Surrogate-model predictions for materials that may not exist (not calculations):

| Crystal | Theory | Remark | Result |
|---|---|---|---|
| junction between GaAsSb (56.25% Sb) and InP grown on InP(110) | ML-HSE06 + spin-orbit coupling | this method failed a lab check | conduction-band edge of InP above that of GaAs0.4375Sb0.5625 -0.20 eV |
| junction between GaAsSb (56.25% Sb) and AlAsSb (87.5% Sb) grown on In0.5Al0.5As(001) | ML-HSE06 + spin-orbit coupling | this method failed a lab check | conduction-band edge of AlAs0.125Sb0.875 above that of GaAs0.4375Sb0.5625 0.30 eV |
| junction between In0.125Al0.125Ga0.75As and InAlAs (12.5% In) grown on AlP(110) | ML-HSE06 + spin-orbit coupling | this method failed a lab check | conduction-band edge of In0.125Al0.875As above that of In0.125Al0.125Ga0.75As -0.27 eV |
| junction between Hg0.25Cd0.75S0.0625Te0.9375 and Hg0.375Cd0.625Se0.5625Te0.4375 grown on MgS0.125Te0.875(001) | ML-HSE06 + spin-orbit coupling | this method failed a lab check | conduction-band edge of Hg0.375Cd0.625Se0.5625Te0.4375 above that of Hg0.25Cd0.75S0.0625Te0.9375 -0.44 eV |
| In0.8125Ga0.1875As/In0.5625Al0.4375As0.9375Sb0.0625 on InP(001) | ML-HSE06 + spin-orbit coupling | this method failed a lab check | conduction-band edge of In0.5625Al0.4375As0.9375Sb0.0625 above that of In0.8125Ga0.1875As 0.54 eV |
| Al0.1875Ga0.8125As0.9375Sb0.0625/In0.25Ga0.75As on In0.1875Al0.8125As(001) | ML-HSE06 + spin-orbit coupling | this method failed a lab check | conduction-band edge of In0.25Ga0.75As above that of Al0.1875Ga0.8125As0.9375Sb0.0625 -0.33 eV |
| junction between InAsP (81.25% P) and Al0.375Ga0.625As0.5625Sb0.4375 grown on Al0.375Ga0.625Sb(001) | ML-HSE06 + spin-orbit coupling | this method failed a lab check | conduction-band edge of Al0.375Ga0.625As0.5625Sb0.4375 above that of InAs0.1875P0.8125 0.39 eV |
| In0.75Ga0.25As/InAs0.375P0.625 on InAs(001) | ML-HSE06 + spin-orbit coupling | this method failed a lab check | conduction-band edge of InAs0.375P0.625 above that of In0.75Ga0.25As 0.29 eV |
| junction between InGaAs (75% In) and AlAs grown on InP(001) | ML-HSE06 + spin-orbit coupling | this method failed a lab check | conduction-band edge of AlAs above that of In0.75Ga0.25As 0.74 eV |
| junction between InAlAs (56.25% In) and In0.125Al0.0625Ga0.8125As grown on GaSb(001) | ML-HSE06 + spin-orbit coupling | this method failed a lab check | conduction-band edge of In0.125Al0.0625Ga0.8125As above that of In0.5625Al0.4375As -0.33 eV |
| Hg0.3125Mg0.6875S/Al0.9375Ga0.0625As0.75Sb0.25 on In0.25Al0.75P(001) | ML-HSE06 + spin-orbit coupling | this method failed a lab check | conduction-band edge of Al0.9375Ga0.0625As0.75Sb0.25 above that of Hg0.3125Mg0.6875S 0.42 eV |
| junction between AlGaP (75% Al) and GaAsSb (43.75% Sb) grown on GaAs(001) | ML-HSE06 + spin-orbit coupling | this method failed a lab check | conduction-band edge of GaAs0.5625Sb0.4375 above that of Al0.75Ga0.25P 0.38 eV |